Surrogate-model predictions.

crystal; symmetry; case; method; VBM depth below vacuum [eV]
Ti₂Cu(SeO₄)₂·6H₂O(100); P2₁/c, monoclinic; from the bulk band edges; ML-r2SCAN; 5.96
Ba₂ZnO₃(001); C2/c, monoclinic; from the bulk band edges; ML-HSE06; 5.19
Sr4Sb2Se; Pbam; (010) surface, from the bulk band edges; ML-r2SCAN; 2.74
ZrNS₂(201̄); P2₁/m, monoclinic; from the bulk band edges; ML-r2SCAN+rVV10; 5.95
C₁₃H₁₃NO₃S(001); P2₁, monoclinic; from the bulk band edges; ML-HSE06; 6.17
arsenopyrite iron arsenic sulfide(010); -; from the bulk band edges; ML-r2SCAN; 5.36
K₂NpSnS₄(110); Cmcm, orthorhombic; from the bulk band edges; ML-r2SCAN+rVV10; 3.73
Ca10S19; P42/n; (001) surface, from the bulk band edges; ML-HSE06; 6.08
AgAl₃As₂S₂(001); P4̄m2, tetragonal; from the bulk band edges; ML-HSE06; 5.47
magnesium chromate(110); P1̄, triclinic; from the bulk band edges; ML-r2SCAN; 8.19
K₆Be₈O₁₁(011̄); P1̄, triclinic; from the bulk band edges; ML-r2SCAN; 3.74
TiGeF₆(011̄2); R3̄, rhombohedral; from the bulk band edges; ML-HSE06; 8.56
BiCd₂PaO₆(101̄4); R3, rhombohedral; from the bulk band edges; ML-HSE06; 6.21
MgMnInO₄(110); P4₁22, tetragonal; from the bulk band edges; ML-r2SCAN+U; 5.07
CsGdHgTe₃(010); Cmcm, orthorhombic; from the bulk band edges; ML-HSE06; 3.12
In₃LaIr₂O₉(101̄2); P6₃/mmc, hexagonal; from the bulk band edges; ML-HSE06; 5.47